zircon-type ZrSiO4(110) covered by ferroelectric orthorhombic HfO2(100), fit 2 was studied in ML-r2SCAN+rVV10 (remark: this method failed a lab check), where its ideal work of separation (W_sep) equals 2.17 J m⁻².

Within ML-r2SCAN, a dilute Pd solute in Pt (space group P63/mmc) is found to have a heat of solution ΔH_sol from the pure element of -0.18 eV.

Within ML-r2SCAN, DyTiO3Br (space group C2/m) (remark: without LO-TO splitting) is found to have a highest phonon wavenumber at q = 0 (without LO–TO splitting) of 764 cm^-1.

tetragonal BiOBr(001) covered by NaTl-type LiGa(110) was studied in ML-r2SCAN+rVV10 (remark: this method failed a lab check), where its ideal work of separation (W_sep) equals 0.31 J m⁻².